Estimated by a model fitted to DFT

{"formula": "Zr2Ni (101) (I4/mcm) grown on HfSiO4 (110) (I4_1/amd)", "xc": "surrogate r2SCAN+rVV10", "remark": "this method failed a lab check: work of separation", "W_sep [J m⁻²]": 1.6}
{"formula": "NbB (010) (Cmcm) grown on AlInN2 (010) (Pmc2_1) [wurtzite (10-10)]", "xc": "surrogate r2SCAN+rVV10", "remark": "this method failed a lab check: work of separation", "W_sep [J m⁻²]": 3.2}
{"formula": "NbP (001) (I4_1md) grown on Na (100) (Im-3m)", "xc": "surrogate r2SCAN+rVV10", "W_sep [J m⁻²]": 1.3}
{"formula": "ZrH2 (101) (I4/mmm) grown on Ta2B (001) (I4/mcm)", "xc": "surrogate r2SCAN+rVV10", "W_sep [J m⁻²]": 3.3}
{"formula": "LaInO3 (100) (Pnma) grown on MgGeAs2 (110) (I-42d)", "xc": "surrogate r2SCAN+rVV10", "W_sep [J m⁻²]": 1.4}
{"formula": "Fm-3m PtIn2(110) on Pn-3m SiC2N4(110)", "xc": "surrogate r2SCAN+rVV10", "remark": "this method failed a lab check: work of separation", "W_sep [J m⁻²]": 0.6}
{"formula": "Cr3C (011) (Pnma) grown on TaAs (103) (I4_1md)", "xc": "surrogate r2SCAN+rVV10", "W_sep [J m⁻²]": 3.6}
{"formula": "VNi3 (112) (I4/mmm) grown on AlF3 (10-11) (R-3c)", "xc": "surrogate r2SCAN+rVV10", "remark": "this method failed a lab check: work of separation", "W_sep [J m⁻²]": 1}
{"formula": "TiSi2 (010) (Cmcm) grown on MnBi (10-10) (P6_3/mmc)", "xc": "surrogate r2SCAN+rVV10", "W_sep [J m⁻²]": 1.7}
{"formula": "PbSe (100) (Fm-3m) grown on SrMg2As2 (10-11) (P-3m1)", "xc": "surrogate r2SCAN+rVV10", "W_sep [J m⁻²]": 0.8}
{"formula": "Ni3P (110) (I-4) grown on TiSi (110) (Pnma)", "xc": "surrogate r2SCAN+rVV10", "W_sep [J m⁻²]": 3}
{"formula": "Al (110) (Fm-3m) grown on Pt6Si5 (001) (P2_1/m)", "xc": "surrogate r2SCAN+rVV10", "W_sep [J m⁻²]": 2.8}
{"formula": "NbGa3 (001) (I4/mmm) grown on Mn2Au (001) (I4/mmm)", "xc": "surrogate r2SCAN+rVV10", "W_sep [J m⁻²]": 3}
{"formula": "AlAsO4 (01-12) (P3_121) grown on KI (110) (Fm-3m)", "xc": "surrogate r2SCAN+rVV10", "W_sep [J m⁻²]": 0.4}
{"formula": "Pm-3m NbIr3(100) on P4/nmm CaHI(001)", "xc": "surrogate r2SCAN+rVV10", "remark": "this method failed a lab check: work of separation", "W_sep [J m⁻²]": 0.8}
{"formula": "Ti5Al2C3 (0001) (R-3m) grown on NiAl (111) (Pm-3m)", "xc": "surrogate r2SCAN+rVV10", "W_sep [J m⁻²]": 4.3}
{"formula": "Au (100) (Fm-3m) grown on TaAs (101) (I4_1md)", "xc": "surrogate r2SCAN+rVV10", "W_sep [J m⁻²]": 2.5}
{"formula": "C2/m Ta2Te3(20-1) on P-31m CaSb2O6(10-11)", "xc": "surrogate r2SCAN+rVV10", "remark": "this method failed a lab check: work of separation", "W_sep [J m⁻²]": 0.3}
{"formula": "Sn (100) (I4_1/amd) grown on Ni2Ge (001) (Pnma)", "xc": "surrogate r2SCAN+rVV10", "W_sep [J m⁻²]": 3}
{"formula": "anti-CdI2-type Nb2C (01−12)–Be (0001) interface", "xc": "surrogate r2SCAN+rVV10", "remark": "this method has passed no lab check, and failed one on pairs that react", "W_sep [J m⁻²]": 3.2}
{"formula": "PtSb (10-10) (P6_3/mmc) grown on SrSn (010) (Cmcm)", "xc": "surrogate r2SCAN+rVV10", "W_sep [J m⁻²]": 1.1}
{"formula": "Ir (110) (Fm-3m) grown on FeAl3Si2 (001) (Pbcn)", "xc": "surrogate r2SCAN+rVV10", "W_sep [J m⁻²]": 5.7}
{"formula": "Ca (111) (Fm-3m) grown on SrCO3 (001) (Pnma)", "xc": "surrogate r2SCAN+rVV10", "remark": "this method failed a lab check: work of separation", "W_sep [J m⁻²]": 0.7}
{"formula": "Ti5Te4 (100) (I4/m) grown on Ba2OTe (001) (P4/nmm)", "xc": "surrogate r2SCAN+rVV10", "remark": "this method failed a lab check: work of separation", "W_sep [J m⁻²]": 0.2}
{"formula": "Ni3Sn4 (001) (C2/m) grown on PtSn2 (110) (Fm-3m)", "xc": "surrogate r2SCAN+rVV10", "W_sep [J m⁻²]": 1.5}
{"formula": "Pt3Ge (112) (I4/mcm) grown on LaAlO3 (10-14) (R-3c)", "xc": "surrogate r2SCAN+rVV10", "remark": "this method failed a lab check: work of separation", "W_sep [J m⁻²]": 1.5}
{"formula": "Pm (0001) (P6_3/mmc) grown on Ni (100) (Fm-3m)", "xc": "surrogate r2SCAN+rVV10", "W_sep [J m⁻²]": 3.8}
{"formula": "KPrTe2 (10-14) (R-3m) grown on PbS (100) (Fm-3m)", "xc": "surrogate r2SCAN+rVV10", "W_sep [J m⁻²]": 0.4}
{"formula": "TiTe2 (0001) (P-3m1) grown on NbRh3 (100) (Pm-3m)", "xc": "surrogate r2SCAN+rVV10", "W_sep [J m⁻²]": 2}
{"formula": "Pnnm FeP2(010) on Pnma Ca2SiO4(010)", "xc": "surrogate r2SCAN+rVV10", "W_sep [J m⁻²]": 0.9}
{"formula": "Cmcm YSi(010) on Fm-3m Ir(110)", "xc": "surrogate r2SCAN+rVV10", "W_sep [J m⁻²]": 4.8}
{"formula": "Ni(111) on YAlO3(001) (orthorhombic perovskite structure)", "xc": "surrogate r2SCAN+rVV10", "remark": "this method failed a lab check: a work of adhesion's change between two substrates", "W_sep [J m⁻²]": 1.6}